Surrogate-model predictions

According to ML-HSE06 hybrid DFT, Al on Cu's site next to N on O's site in Cu2O (Pn-3m) (remark: shallow levels aren't counted) has a trap level Et − Ev (+1/-1) of 1.9 eV.
At the ML-predicted HSE06 hybrid DFT level, F on O's site next to interstitial Fe in monoclinic ZrO2 (P21/c) (remark: shallow levels aren't counted) shows a trap level Et − Ev (0/-1) of 4.89 eV.
According to surrogate HSE06 hybrid DFT, F on Ge's site next to a vacancy of Ge in diamond-cubic Ge (Fd-3m) (remark: shallow levels aren't counted) has a trap level Et − Ev (+1/0) of 0.06 eV.
At the ML-estimated HSE06 hybrid DFT level, sodium replacing beryllium next to fluorine in an interstitial position (Na_{Be}–Fᵢ) in wurtzite beryllium oxide (remark: shallow levels aren't counted) shows a trap level Et − Ev (+1/0) of 0.4 eV.
According to estimated HSE06 hybrid DFT, selenium replacing silicon next to a vacancy on the silicon sublattice (Se_{Si}–V_{Si}) in zinc-blende Si₀.₅Ge₀.₅ (an ordered alloy) (remark: shallow levels aren't counted) has a trap level Et − Ev (-1/-2) of 0.93 eV.
According to ML-predicted HSE06 hybrid DFT, lithium replacing aluminum next to lutetium replacing aluminum (Li_{Al}–Lu_{Al}) in w-aluminum nitride (remark: shallow levels aren't counted) has a trap level Et − Ev (0/-1) of 1.17 eV.
According to ML-HSE06 hybrid DFT, barium replacing silicon next to germanium replacing silicon (Ba_{Si}–Ge_{Si}) in beta-silicon carbide (remark: shallow levels aren't counted) has a trap level Et − Ev (+1/0) of 0.49 eV.
At the ML-HSE06 hybrid DFT level, sodium replacing hafnium next to tungsten replacing hafnium (Na_{Hf}–W_{Hf}) in monoclinic hafnia (P2₁/c, monoclinic) (remark: shallow levels aren't counted) shows a trap level Et − Ev (-2/-3) of 4.28 eV.
At the ML-estimated HSE06 hybrid DFT level, La on Zr's site next to W on Zr's site in HfZrO4 (Pc) (an ordered alloy) (remark: shallow levels aren't counted) shows a trap level Et − Ev (0/-1) of 3.75 eV.
According to surrogate HSE06 hybrid DFT, beryllium replacing silicon next to sulfur replacing oxygen (Be_{Si}–S_{O}) in low quartz (silica) (remark: shallow levels aren't counted) has a trap level Et − Ev (-1/-2) of 4.65 eV.
At the estimated HSE06 hybrid DFT level, arsenic replacing indium next to arsenic replacing indium (As_{In}–As_{In}) in zinc-blende indium phosphide (remark: shallow levels aren't counted) shows a trap level Et − Ev (+1/0) of 0.91 eV.
According to surrogate HSE06 hybrid DFT, Ge on Mg's site next to Se on O's site in MgO (Fm-3m) (remark: shallow levels aren't counted) has a trap level Et − Ev (-1/-2) of 6.02 eV.
At the surrogate HSE06 hybrid DFT level, Cl on O's site next to Fe on Ti's site in tetragonal SrTiO3 (I4/mcm) (remark: shallow levels aren't counted) shows a trap level Et − Ev (+1/0) of 0.87 eV.
According to ML-HSE06 hybrid DFT, Ge on Si's site next to Zr on Si's site in beta-Si3N4 (P63/m) (remark: shallow levels aren't counted) has a trap level Et − Ev (0/-2) of 4.39 eV.
At the estimated HSE06 hybrid DFT level, Ga on Zn's site next to interstitial Be in wurtzite ZnO (P63mc) (remark: shallow levels aren't counted) shows a trap level Et − Ev (+3/+1) of 2.35 eV.
At the ML-predicted HSE06 hybrid DFT level, manganese replacing aluminum next to strontium replacing aluminum (Mn_{Al}–Sr_{Al}) in rhombohedral perovskite LAO (remark: shallow levels aren't counted) shows a trap level Et − Ev (+3/+2) of 0.33 eV.